Rough figures, taken from calculations and perturbed at random

At the approximate HSE06 level, Si in place of one Ge atom beside Al on the Ge site in quartz-type GeO2 shows an energy of the +1/0 transition above the valence band top of 0.42 eV.

According to approximate HSE06, Mg on Hf's site next to Sc on Hf's site in monoclinic HfO2 (P21/c) (remark: the host may rearrange around Mg_Hf–Sc_Hf(+1)) has a thermodynamic charge transition level (+1/0) from the valence band of 0.85 eV.

According to approximate HSE06, one Mg atom in place of a host Si atom next to an empty C lattice site in 4H-SiC has a thermodynamic 0/-1 level above the valence band of 1.85 eV.

According to approximate HSE06, a complex of aluminum on the indium site and aluminum replacing an indium atom in bixbyite In2O3 has a (+1/0) level measured from the valence band maximum of 0.26 eV.

At the approximate HSE06 level, the 1NN complex of C at a site normally held by N with a vacancy left by a missing Al atom in wurtzite AlN (P63mc) (remark: C_N–v_Al(+3) can rearrange into a lower defect; C_N–v_Al(+3) may not be converged; C_N–v_Al(+2) can rearrange into a lower defect; C_N–v_Al(+2) may not be converged; C_N–v_Al can rearrange into a lower defect) shows a E(+3/+2) − E_VBM of 1 eV.

According to approximate HSE06, Cl on O's site next to Sc on Zr's site in monoclinic ZrO2 (P21/c) has a position of the +2/0 level above the VBM of 1.04 eV.

According to approximate HSE06, the Mg_Si-Cu_i complex in α-quartz SiO2 (P3221) (remark: Mg_Si–Cu_i(+1) can rearrange into a lower defect; Mg_Si–Cu_i can rearrange into a lower defect) has a transition level for +2/+1 relative to the VBM of 0.29 eV.

According to approximate HSE06, a complex of a C atom occupying an O site and Hf in place of one Al atom in α-Al2O3 (R-3c) (remark: C_O–Hf_Al(-3) has rearranged away from the named sites; the host may rearrange around C_O–Hf_Al(-3)) has a ε(-1/-3) referenced to the valence band edge of 7.92 eV.

At the approximate HSE06 level, F substituting for O paired with an O vacancy in hexagonal La2O3 shows a ε(-2/-3) above the valence band maximum of 4.86 eV.

According to approximate HSE06, Mg at an Al site beside substitutional Mg on the Al sublattice in rhombohedral LaAlO3 (remark: the host may rearrange around Mg_Al–Mg_Al(+1); the host may rearrange around Mg_Al–Mg_Al(0)) has a +1/0 thermodynamic level (from VBM) of 0.19 eV.

At the approximate HSE06 level, the nearest-neighbour configuration of one C atom in place of a host B atom and Si substituting for B in bulk hexagonal BN shows a thermodynamic charge transition level (+1/0) from the valence band of 3.23 eV.

At the approximate HSE06 level, phosphorus replacing a silicon atom in HfSiO4 (I41/amd) (remark: some electrons of P_Si(-3) may be the host's own; some electrons of P_Si(-5) may be the host's own; P_Si(-5) may not be converged) shows a -3/-5 charge-state transition energy above the VBM of 6.43 eV.